# A fitted model's guesses for real and hypothetical materials

At the ML-r2SCAN meta-GGA level, Lu2TiS5 (C2/m) shows a mean electron effective mass of 1.20 m_e.
According to ML-r2SCAN meta-GGA, a neutral In vacancy in Ag3In2AlSe6 (I-4) (In-rich) has a formation energy of 3.91 eV.